Surrogate-model predictions (not simulated directly)

formula & symmetry & case & method & remark & result \\
\hline
CdInSbTe & R3m & F on Te's site, in the growth that favours it most & ML-r²SCAN+rVV10 with HSE06 band edges & further charges may be stable & defect formation energy at mid-gap 1.27 eV \\
Sc2GeTe4 & C2/m, monoclinic & zirconium-for-scandium substitution (ZrSc), growth conditions giving the lowest defect formation energy & ML-r²SCAN+rVV10 with HSE06 band edges & further charges may be stable & defect formation energy at mid-gap 0.43 eV \\
CuIn2AsTe2 & I-4m2 & Cu vacancy, in the growth that favours it most & ML-r²SCAN+rVV10 with HSE06 band edges & further charges may be stable & defect formation energy at mid-gap 0.21 eV \\
Ca4BiSbTe & I212121, orthorhombic & fluorine-for-tellurium substitution (FTe), growth conditions giving the lowest defect formation energy & ML-r²SCAN+rVV10 with HSE06 band edges & further charges may be stable & defect formation energy at mid-gap 1.30 eV \\
scandium gallium aluminum arsenide ScGa15Al16As32 & I-42m, tetragonal & aluminum antisite on the scandium site (AlSc), growth conditions giving the lowest defect formation energy & ML-r²SCAN+rVV10 with HSE06 band edges & further charges may be stable & defect formation energy at mid-gap -0.21 eV \\
hafnium zirconium oxide Hf2ZrO6 & P21/c, monoclinic & vacancy on the oxygen sublattice (VO) & an ML model of the study of a defect (r²SCAN, against HSE06's band edges) & further charges may be stable & defect formation energy for a midgap Fermi level, minimized over the allowed atomic chemical potentials -0.95 eV \\
Ca2CdSeS2 & C2, monoclinic & vacancy on the cadmium sublattice (VCd), growth conditions giving the lowest defect formation energy & ML-r²SCAN with HSE06 band edges & further charges may be stable & defect formation energy at mid-gap 1.42 eV \\
lithium calcium tin telluride Li2CaSn2Te4 & R-3m, rhombohedral & interstitial copper (Cu_{i}) & an ML model of the study of a defect (r²SCAN, against HSE06's band edges) & further charges may be stable & defect formation energy for a midgap Fermi level, minimized over the allowed atomic chemical potentials 1.20 eV \\
calcium titanium oxide & P-1, triclinic & chlorine-for-oxygen substitution (ClO), growth conditions giving the lowest defect formation energy & ML-r²SCAN with HSE06 band edges & further charges may be stable & defect formation energy at mid-gap 0.37 eV \\
potassium sulphide & Fm-3m, cubic & oxygen-for-sulfur substitution (OS), growth conditions giving the lowest defect formation energy & ML-r²SCAN+rVV10 with HSE06 band edges & further charges may be stable & defect formation energy at mid-gap 0.82 eV \\
NbSbO4 & Pna21, orthorhombic & tungsten-for-niobium substitution (WNb), growth conditions giving the lowest defect formation energy & ML-r²SCAN with HSE06 band edges & further charges may be stable & defect formation energy at mid-gap -0.82 eV \\
Ga3AlN4 & Cm & Sn on Al's site, in the growth that favours it most & ML-r²SCAN with HSE06 band edges & further charges may be stable & defect formation energy at mid-gap 1.47 eV \\
AgCd2AlTe4 & I-42m & In on Cd's site, in the growth that favours it most & ML-r²SCAN+rVV10 with HSE06 band edges & further charges may be stable & defect formation energy at mid-gap 0.33 eV \\
LaYGa2O6 & Pmc21 & La on Ga's site, in the growth that favours it most & ML-r²SCAN with HSE06 band edges & further charges may be stable & defect formation energy at mid-gap 3.11 eV \\
Ag2CdSiSe2S2 & C2, monoclinic & bismuth-for-sulfur substitution (BiS) & an ML model of the study of a defect (r²SCAN, against HSE06's band edges) & further charges may be stable & defect formation energy for a midgap Fermi level, minimized over the allowed atomic chemical potentials 1.81 eV \\